compound; symmetry; system; theory; remark; result
P21/c MoO2(10-1) on Pca21 Bi2MoO6(100), fit 2; -; -; ML-r²SCAN+rVV10; this method failed a lab check; work per unit area to separate the interface into two free surfaces 1.66 J/m^2
amorphous La64As36 oxide; -; -; ML-r2SCAN meta-GGA; a learned potential made the glass; estimated energy gap including band tails 3.90 eV
AuTl(210); No. 198; -; ML-r2SCAN meta-GGA; -; surface energy σ 0.39 J/m^2
Be₆SiO₈; No. 216; -; ML-r²SCANh; -; high-frequency dielectric constant 2.85
TiPt₅Be₄; No. 123; -; ML-r2SCAN meta-GGA; -; bare plasma frequency ωpl 5.88 eV
Y₄Ge; No. 114; -; ML-r2SCAN meta-GGA; -; formation energy -0.40 eV atom⁻¹
KIO4; I41/a; -; ML-r2SCAN meta-GGA; -; ε(0) 5.88
SrMnWO₆; No. 1; -; ML-r²SCAN+U; without LO-TO splitting; highest Γ-point phonon frequency 841 cm-1
C7H5NO2Os; P21/c; -; ML-r²SCAN+rVV10; -; formation energy -0.17 eV atom⁻¹
amorphous Al72Ti28 oxide; -; -; ML-r2SCAN meta-GGA; a learned potential made the glass; εs 13.0
Al host with Be solute at T = 800 K; -; -; ML-r2SCAN meta-GGA; -; free energy change per solute atom on segregation from the bulk to grain boundaries -0.37 eV
PKU-5 (Al4B6O15); -; Ge on B's site, in the growth that favours it most; ML-r²SCAN with HSE06 band edges; further charges may be stable; formation energy (EF = Eg/2) 2.27 eV
CsHg₂Tl₆; No. 15; -; ML-r2SCAN meta-GGA; -; formation energy -0.09 eV atom⁻¹
Tb3SbO7; Cmcm; -; ML-HSEsol; -; formation energy -3.17 eV atom⁻¹
CaCu₃GeTc₃O₁₂; No. 2; -; ML-HSE06 hybrid DFT; -; estimated VBM–CBM gap 1.86 eV
VW₄O₁₂; No. 71; -; ML-HSE06 hybrid DFT; -; estimated VBM–CBM gap 0.00 eV